# Approximate values from a learned model for materials that may not exist

| compound | symmetry | system | theory | remark | result |
|---|---|---|---|---|---|
| BaHBr (001) grown on Li2AgSb (110) | - | - | ML-r2SCAN+rVV10 with HSE06 band edges | - | VBO (BaHBr − Li2AgSb) -3.52 eV |
| R-3m YOF(01-12) on I41/amd TiO2(101), fit 2 | - | - | ML-r2SCAN+rVV10 | this method failed a lab check | work of separation per unit area 1.07 J/m2 |
| amorphous SiO2/HfO2 stack with an oxide layer whose cations are 75% phosphorus and 25% scandium | - | - | ML-r2SCAN meta-GGA | a learned potential made the glass; this method failed a lab check; the HfO2 is largely crystalline | ΔVT -0.395 V |
| trigonal boria-type B2O3 (01−11)–Na (110) interface | - | - | ML-r2SCAN+rVV10 with HSE06 band edges | - | electron injection barrier 1.56 eV |
| Sc7Mn6Ge8 | I4/mmm | - | ML-HSE06 hybrid DFT | - | estimated electronic band gap 0.00 eV |
| Ca2Ni4Ge6P11 | Pm | - | ML-r2SCAN meta-GGA | - | ħω_p 1.86 eV |
| Re(0001) on LaAlO3(11−20) (rhombohedral perovskite structure) | - | - | ML-r2SCAN+rVV10 with HSE06 band edges | - | electron injection barrier 1.56 eV |
| CaMnRhP2 | C222 | - | ML-r2SCAN meta-GGA | - | bulk modulus K 88 GPa |
| BeAu/β-Ga2O3 (-201) interface | - | - | ML-r2SCAN meta-GGA | - | interfacial energy -2.57 J/m2 |
| LaYTe | P4/nmm | - | ML-HSE06 with spin-orbit coupling | - | estimated electronic band gap 0.00 eV |
| Hf0.56Zr0.33Ti0.11O2 glass | - | - | ML-r2SCAN meta-GGA | a learned potential made the glass | static relative permittivity 21.5 |
| monolayer α-In2Se3 (tetrahedral In down) on Cu(100) | - | - | ML-r2SCAN+rVV10 | - | unrelaxed work of adhesion 0.85 J/m2 |
| Mg3Al2C3 | P3m1 | - | ML-r2SCAN meta-GGA | - | estimated electronic band gap 1.21 eV |
| calcium carbonate | R-3c | (01-18) slab, from the bulk band edges | ML-r2SCAN+U | - | IP 6.63 eV |
| AgPt(IO3)3 | P-1 | - | ML-r2SCAN meta-GGA | - | mh* 6.5 m0 |
| SrS (100) grown on cubic GaN (110), fit 2 | - | - | ML-r2SCAN+rVV10 with HSE06 band edges | - | VBO (SrS − GaN) 0.15 eV |